{"compound": "Fe₃Pd₂SiS₁₂", "space_group": "C2/c", "method": "ML-r²SCAN", "electronic density of states at the Fermi level N(EF) [per eV per atom]": 0.173}
{"compound": "Zn5Ge3PdAu15", "space_group": "R32", "method": "ML-r²SCAN", "electronic density of states at the Fermi level N(EF) [per eV per atom]": 0.302}
{"compound": "Th₂MnCoC₂H₂", "space_group": "P4₂/mnm", "method": "ML-r²SCAN", "electronic density of states at the Fermi level N(EF) [per eV per atom]": 0.306}
{"compound": "indium osmium tantalum oxide In₄OsTa₄O₁₂", "space_group": "Cm", "method": "ML-r2SCAN+U", "electronic density of states at the Fermi level N(EF) [per eV per atom]": 0.116}
{"compound": "Ca₃GeSe", "space_group": "Cmcm", "method": "ML-r2SCAN+rVV10", "electronic density of states at the Fermi level N(EF) [per eV per atom]": 0.173}
{"compound": "Ag2BiSnSe4", "space_group": "R3m", "method": "ML-r²SCAN", "electronic density of states at the Fermi level N(EF) [per eV per atom]": 0.364}
{"compound": "Ti6O2N", "space_group": "P-31m", "method": "ML-r²SCAN", "electronic density of states at the Fermi level N(EF) [per eV per atom]": 0.63}
{"compound": "Na₄AgZn intermetallic", "space_group": "I422", "method": "ML-r²SCAN", "electronic density of states at the Fermi level N(EF) [per eV per atom]": 0.399}